Approximate values: calculated results with some random noise added.

With the approximate r2SCAN (VASP, on a learned potential's structure, coarse mesh) functional, the segregation energy per defect for a Σ5(310) boundary in molybdenum decorated with O in interstice 1, C in interstice 2 and S in place of the tight-site host atom works out to about -1.14 eV.
For a 2-fold supercell of the Σ5(210) copper grain boundary with one atom removed from the most crowded site, approximate DFT (r2SCAN) gives the segregation energy per defect as about -0.78 eV.
Applied to a Σ11(113) Ir GB with Si inserted interstitially at position 1, approximate DFT (r2SCAN) gives the segregation energy per defect as about -1.08 eV.
Our approximate r2SCAN (Ansatz, on a learned potential's structure, mesh ang: 24, spin orbit: True) estimate of the segregation energy per defect for the Ir Σ19(331) GB with interstitial O at site 1 is -2.08 eV.
For the segregation energy per defect for a Σ5(310) boundary in molybdenum decorated with C in interstice 1, O in interstice 2 and N in place of the tight-site host atom, the approximate DFT (r2SCAN) value is about -1.64 eV.
The approximate DFT (r2SCAN) prediction for the segregation energy per defect of a Σ9(221) copper bicrystal whose boundary holds sulfur at the small-volume substitutional site and carbon at both the large-volume substitutional site and interstitial positions 1 and 3 is about -1.1 eV.
If you need the segregation energy per defect for a Σ27(115) grain boundary in Rh with P in hole 1, approximate LDA (Quantum ESPRESSO, on a learned potential's structure) gives -1.73 eV.
The approximate LDA (VASP, mesh ang: 32) value of the segregation energy per defect for a Σ27(115) CSL boundary in cobalt with Si substituted for the tightly packed Co atom is about 0.2 eV.
System: a Σ11(113) grain boundary in Mo with C in hole 1 and S in hole 3 and its roomy atom taken out; functional: approximate DFT (r2SCAN); segregation energy per defect: about -1.24 eV.
As for a (10-11) ruthenium grain boundary with one C atom in interstitial void 3 and one substituted on the loosely packed Ru site per 2-fold supercell, the segregation energy per defect with approximate r2SCAN (VASP, on a learned potential's structure, cutoff ev: 450, mesh ang: 32, semicore: True) comes out at about 0.1 eV.
Applied to a Σ3(112) Mo GB with O inserted in cavity 2, approximate r2SCAN (VASP, on a learned potential's structure, coarse mesh) gives the segregation energy per defect as -2.23 eV.
Note on a Σ5(310) Mo GB with O_Mo at the loose site in a cell enlarged by a factor of 2: segregation energy per defect with approximate DFT (r2SCAN) is -1.2 eV.
What does approximate r2SCAN (Ansatz, on a learned potential's structure, grain ang: 15, mesh ang: 32, relaxed ang: 10) give for the segregation energy per defect of W Σ9(114) GB (form II) + Cl_W (loose site)? about -2.63 eV.
Modelling a (20-23) grain boundary in Ru with interstitial C at site 3 with approximate r2SCAN (VASP, on a learned potential's structure, mesh ang: 32), one finds that the segregation energy per defect is about -0.69 eV.
Modelling a Σ11(113) grain boundary in Ir with Si in hole 1 and H for its tight atom with approximate LDA (VASP, on a learned potential's structure, mesh ang: 32), one finds that the segregation energy per defect is -0.2 eV.
